Machine-learning estimates, not calculations

crystal	method	ideal work of separation [J m⁻²]
Pm-3m HfIr3(111) on P63/mmc Zr3Al3C5(0001)	surrogate r²SCAN+rVV10	4.01